Rough figures, taken from calculations and perturbed at random

approximate HSE06 gives the first-neighbour pair formed by substitutional S on the O site and Zn substituting for Ga in beta-Ga2O3 (C2/m) a thermodynamic charge transition level (+1/-1) from the valence band of 2.06 eV.
approximate HSE06 gives one H atom in an interstitial position in the first coordination shell of an interstitial H atom in wurtzite AlN a transition level above valence band (0/-2) of 3.8 eV.